Surrogate-model predictions

Within ML-estimated HSE06, S on O's site next to Sc on Hf's site in HfO2 (space group Pca21) is found to have a binding energy (neutral defects, > 0 is attractive) of 1.34 eV.
A platinum–vacancy defect pair (Pt_C–Va_C) in 4H-SiC was studied in ML-HSE06, where its binding energy (Fermi level in the middle of the gap, > 0 is attractive) equals 2.6 eV.
A chlorine–germanium defect pair (Cl_N–Ge_Ga) in α-GaN was studied in ML-HSE06, where its binding energy ((Cl_N-Ge_Ga)⁺ formed from Cl_N⁰ + Ge_Ga⁺, > 0 is attractive) equals 0.55 eV.
A niobium–nickel defect pair (Nb_Al–Ni_i) in α-Al2O3 was studied in ML-estimated HSE06, where its binding energy ((Nb_Al-Ni_i)⁰ formed from Nb_Al⁰ + Ni_i⁰, > 0 is attractive) equals 1 eV.